Machine-learning estimates for known or invented materials (not simulated directly).

Q: What does ML-r2SCAN+rVV10 with HSE06 band edges give for Al(001) deposited on LiGaO2(100) (β-NaFeO2 type)?
A: The electron barrier is 0.90 eV.

Task: estimate the ML-r2SCAN, quasi-harmonic to first order result for tetragonal Co9 Mn2 Ni6 Sb3 in I-42m.
Answer: mean linear thermal expansion at 300 K by r2SCAN 12.4 10⁻⁶/K